Estimates for ideal, clean interfaces

Q: What does ML-r2SCAN+rVV10 give for MoP(0001) on top of CuPN2(110) (remark: this method failed a lab check: work of separation)?
A: The work of separation W_sep is 3.4 J m⁻².

Q: What does ML-r2SCAN+rVV10 give for LaGa2(0001) on top of MgH2(100) (remark: this method failed a lab check: work of separation)?
A: The work of separation W_sep is 1 J m⁻².